Approximate values: calculated results with some random noise added.

Approximate r2SCAN+rVV10 with HSE06 band edges ΔEv (MgF₂ relative to ZrO₂) for a MgF₂ (101) [P4₂/mnm]/ZrO₂ (110) [P2₁/c] stack: -2.9 eV.
Question: For magnesium sitting on aluminum or gallium sites where the AlN layer meets the underlying GaN(0001) (2.85×10¹⁴ per cm²), what is the segregation energy from bulk AlN in approximate r2SCAN? Answer: -0.29 eV.
Approximate HSE06 | the (S_O–Oᵢ) defect complex in low quartz (silica) | E_CBM - E(2-/0) | about 2.9 eV
Modelling GeI2 on HfSe3 with approximate r2SCAN+rVV10 with HSE06 band edges, one finds that the ΔEc (GeI₂ relative to HfSe₃) is about 0.77 eV.
What does approximate HSE06 give for the pair binding energy (EF = Ev + Eg/2, energy released on pairing) of the (Ge_Si–Liᵢ) defect complex in silicon? about -0.09 eV.
Modelling the (Be_Al–Hf_Al) defect complex in aluminum nitride with approximate HSE06, one finds that the E_CBM - E(0/+) is 5.54 eV.
The approximate r2SCAN+rVV10 with HSE06 band edges ΔEv (ZrS₂ relative to Mo₀.₇₅W₀.₂₅S₂) for monolayer W₀.₂₅Mo₀.₇₅S₂ stacked on monolayer ZrS₂ (remark: this method failed a lab check: barrier for holes) is -0.86 eV.
If you need the ΔEv (BiClTe relative to HfS₂) for monolayer HfS₂ stacked on monolayer BiClTe (remark: this method failed a lab check: barrier for holes), approximate r2SCAN+rVV10 with HSE06 band edges gives 1.14 eV.
Property: upper limit of the migration energy for three-dimensional diffusion; system: migration of the germanium interstitial in gallium nitride (charge state +4) (remark: In r2SCAN a form with the displaced host atom further from the guest, or the host further rearranged, lies up to 0.5 eV below the lowest compact form); approximate r2SCAN value: about 1.98 eV.
Entry for substitutional Sn on Si site 2 (2 Ti and 2 Si neighbors) in layer 1 of the a-Ti₀.₅₀Si₀.₅₀/Si interface (sample 10): approximate r2SCAN (Ansatz, on VASP's structure, k points: 4) change in electron Schottky barrier height = -0.09 eV.
Going by approximate dielectric-dependent hybrid + spin-orbit coupling, the ΔEc (Ba₀.₅Pb₀.₅TiO₃ relative to KTaO₃) for KTaO3/Ba0.5Pb0.5TiO3 on Ba0.5Pb0.5TiO3(001) (remark: this method failed a lab check: barrier for electrons) should be about -0.01 eV.
